Within ML-HSE06 + spin-orbit coupling, the MgxZn1−xO (x = 0.25)/AlxGa1−xN (x = 0.3125) heterojunction, (0001) orientation, at the in-plane lattice constant of ZnO (remark: this method failed a lab check) is found to have a conduction band step from Mg0.25Zn0.75O to Al0.3125Ga0.6875N of 0.32 eV. Within ML-HSE06 + spin-orbit coupling, Si0.5625Ge0.40625Sn0.03125/Si0.34375Ge0.65625 on Ge(001) (remark: this method failed a lab check) is found to have a valence band step from Si0.34375Ge0.65625 to Si0.5625Ge0.40625Sn0.03125 of -0.11 eV. Within ML-r²SCAN with HSE06 band edges, a Mn_Ge center in As3Be2GeNSi [C2] (Δμ at the growth limit of lowest defect ΔHf) (remark: further charges may be stable) is found to have a defect formation energy E^f for a mid-gap Fermi level of 0.92 eV. Within ML-r²SCAN, La2ZnMnO6 [P21/c] is found to have a bulk modulus K of 169 GPa. Within ML-r²SCAN, Ca12CuNi8Zn3 [P3] is found to have a rigidity modulus of 18.6 GPa. Within ML-r²SCAN, ordered Cs0.5Rb0.5Bi [P21/c] is found to have an estimated band-gap energy of 0.51 eV. The (100) surface of Al3Fe [Pmmm] was studied in ML-r²SCAN, where its electron work function equals 4.21 eV. the Ti2CCl2/phosphorene monolayer junction was studied in ML-r²SCAN+rVV10 with HSE06 band edges (remark: this method failed a lab check), where its n-type SBH equals 0.81 eV. Within ML-HSE06, Ba3N2NiO [P4/mmm] is found to have a high-frequency dielectric constant of 5.20. Within ML-PBEsol, the (1 2 1) facet of CrMoZr [Imma] is found to have an electron work function of 3.94 eV. Cu5Pd2 [Cmmm] was studied in ML-r²SCAN+rVV10, where its bulk modulus K equals 178 GPa. Li on Mg's site in MgGaAlO4 [P4122] was studied in an ML model of the study of a defect (r²SCAN, against HSE06's band edges, with one trapped carrier's self-interaction removed) (remark: further charges may be stable), where its E_form (mid-gap Fermi level, growth conditions favoring the defect) equals 0.51 eV. the aluminum arsenide/InxGa1−xP (x = 0.125) heterojunction, (001) orientation, at the in-plane lattice constant of AlAs was studied in ML-HSE06 + spin-orbit coupling (remark: this method failed a lab check), where its valence band step from In0.125Ga0.875P to AlAs equals -0.27 eV. Within ML-DD-RSH-CAM, S on In's site in MgAuInS2 [P3m1] (remark: further charges may be stable) is found to have a (0/-1) thermodynamic transition level above the valence band edge of 0.35 eV. The (01-15) facet of C4N3Sc5Ta2 [R-3m] was studied in ML-r²SCAN, where its E_surf equals 1.78 J m⁻². Within an ML model of the study of adsorption in HSE06 (starting from r²SCAN's structures), the (10-10) surface of LaSc5 [P6/mmm] is found to have a hybrid-DFT (HSE06) adsorption energy for *H of -1.17 eV.